{"compound": "kagome CsTi3Bi5", "method": "ML-r²SCAN", "enthalpy of formation [eV atom⁻¹]": -0.3}
{"compound": "hexagonal BaCaMo2N4", "space_group": "#194", "method": "ML-r2SCANh", "static k value": 22}
{"compound": "In-doped Ru at 650 K", "method": "ML-r²SCAN", "segregation free energy at grain boundaries (ΔF_seg) [eV]": -0.7}
{"compound": "Pm-3m TaIr3(110)/Fm-3m NaCl(110) contact, fit 3", "method": "ML-r2SCAN+rVV10 with HSE06 band edges", "remark": "this method failed a lab check", "n-SBH [eV]": 2.1}
{"compound": "hexagonal gallium sesquisulfide (Ga2S3)", "space_group": "#169", "system": "F incorporated on the S sublattice", "method": "ML-r2SCAN with HSE06 band edges", "remark": "further charges may be stable", "(+1/0) charge transition level above the VBM [eV]": 1.8}
{"compound": "glassy Al0.63Nb0.19Hf0.18Ox", "method": "ML-r²SCAN", "remark": "a learned potential made the glass", "dielectric constant κ (static)": 13}
{"compound": "film of F-43m BN(110) on Pm-3m SrMnO3(100)", "method": "ML-r2SCAN+rVV10 with HSE06 band edges", "valence-band offset (film minus the substrate) [eV]": 0.2}
{"compound": "orthorhombic BaSr2Pd2(100) slab", "space_group": "#36", "method": "ML-PBEsol", "work function φ [eV]": 2.6}